A fitted model's guesses (not simulated directly).

When TiIr3 on GaAs(001) is calculated with ML-DFT (r2SCAN), the specific interface energy γ$_{i}$ is 0.85 J/m².